- Cs$_2$LiMoF$_6$ (Fm-3m), (110)-oriented surface, from the bulk band edges: ML-HSE06 IP 5.83 eV
- HfNbHg (Pnma): ML-r²SCAN predicted bandgap energy 0.00 eV
- SbAsS$_3$ (P-1): ML-r2SCAN and r2SCAN+rVV10 ion-clamped dielectric constant 7.22
- BiFeCl$_4$ (P4/nnc): ML-r²SCAN compression modulus 11.5 GPa
- MnBeGe (P4/nmm), (100)-oriented surface: ML-PBEsol electron work function 4.60 eV
- Li$_2$Mg$_3$SnP$_4$ (P-3m1): ML-r2SCAN+rVV10 isotropic average of the lattice thermal conductivity tensor at 300 K without isotopic disorder (phonon Boltzmann equation, r2SCAN meta-GGA) 2.62 W/(m K)
- glassy Ge$_{18}$As$_{51}$Te$_{31}$: ML-r2SCAN+rVV10 (remark: a learned potential made the glass) formation energy E$_f$ 0.10 eV per atom
- SrMgVF$_6$ (Cccm): ML-r2SCAN+U CBM effective mass 0.57 m_0
- ZnGa$_2$SiP$_4$ (I-42m), Zn$_{\mathrm{Ga}}$ center: ML-r2SCAN with HSE06 band edges (remark: further charges may be stable) (0/−) defect level above the top of the valence band 0.05 eV
- Ni(001)/tungsten carbide-type MoC(10−11) interface: ML-r2SCAN+rVV10 (remark: this method failed a lab check) work of separation W$_{sep}$ 4.34 J/m²
- Ca$_2$CoPtP (P4/mmm): ML-r²SCAN compression modulus 77 GPa
- Ba$_2$NiF$_6$ (P4$_1$2$_1$2): ML-r²SCAN CBM effective mass 29 m_0
- La on ZnO(0001): ML-r²SCAN interface energy -7.06 J/m²
- glassy Ge$_{19}$As$_{14}$Te$_{55}$Se$_{12}$: ML-r2SCAN+D3 (remark: a learned potential made the glass) energy of formation 0.05 eV per atom
- cubic SrZrO$_3$(110)/monoclinic La$_2$SiO$_5$(100): ML-r2SCAN+rVV10 (remark: this method failed a lab check) work of separation W$_{sep}$ 1.35 J/m²
- Mg2Ni5GaSi2 (P4/mbm), Ga and Mg on each other's sites, charge: 0: ML-r²SCAN defect formation energy E$_{form}$ of a closely spaced antisite pair 0.87 eV
- P42/mnm MoO2(101) on R3m InSe(0001): ML-r2SCAN+rVV10 with HSE06 band edges (remark: this method failed a lab check) n-type Schottky barrier -0.28 eV
- In$_{0.6875}$Al$_{0.0625}$Ga$_{0.25}$As/InP heterojunction, strained to In$_{0.5625}$Ga$_{0.4375}$Sb (110): ML-HSE06 with spin–orbit coupling (remark: this method failed a lab check) ΔE$_v$ (first layer relative to the second layer) 0.27 eV
- Al$_3$Sc(111)/wurtzite-type ZnO(10−10) interface: ML-r2SCAN+rVV10 with HSE06 band edges n-type Schottky barrier -0.32 eV
- BaSn0.25Ti0.75O3/Ba0.5Pb0.5HfO3 on SrTiO3(001): an ML model of a dielectric-dependent hybrid with spin–orbit coupling (remark: this method failed a lab check) ΔE$_v$ (first layer relative to the second layer) -0.66 eV
- Mg$_9$Zr$_6$Sc$_{11}$Zn$_2$Si$_6$ (P-62m): ML-r²SCAN compression modulus 77 GPa
- Pb(001)/rock salt-type MgO(001) interface: ML-r2SCAN+rVV10 with HSE06 band edges n-type Schottky barrier 3.88 eV
- Mg$_2$Ag$_2$In (C2/c), (20-1)-oriented surface: ML-r²SCAN electron work function 4.03 eV
- AcAlN$_2$ (P2$_1$2$_1$2$_1$), migration of the Ac vacancy, ion charge: 2, path: the easiest: ML-r2SCAN on a learned potential's paths migration barrier 1.89 eV
- Nb (Im-3m), dilute Au solute: ML-r²SCAN impurity solution energy relative to its pure element -0.66 eV
- SrNi$_2$GaSi (P4/nmm), (111)-oriented surface: ML-RPBE energy of hydrogen adsorption with the revised Perdew–Burke–Ernzerhof (RPBE) functional -0.42 eV
- monolayer SnSe on Pd(100): ML-r2SCAN+rVV10 with HSE06 band edges (remark: this method failed a lab check) n-type Schottky barrier 0.62 eV
- La$_3$InO$_6$ (R-3), (21-31)-oriented surface: ML-r²SCAN surface energy γ 0.98 J/m²
- ScGa/Ga$_2$AsP(001) Schottky contact: ML-r2SCAN with HSE06 band edges (remark: this method failed a lab check) n-type Schottky barrier 0.82 eV
- Zn0.3125Cd0.6875Se/Zn0.5Mg0.5Se on GaSb(001): ML-HSE06 with spin–orbit coupling (remark: this method failed a lab check) ΔE$_v$ (first layer relative to the second layer) 0.26 eV
- Li$_6$Bi$_2$O$_7$ (P4/mmm): ML-r²SCAN predicted bandgap energy 0.00 eV
- C8H36N4O16P4 (Pmn21): ML-r2SCAN+rVV10 formation energy -0.88 eV per atom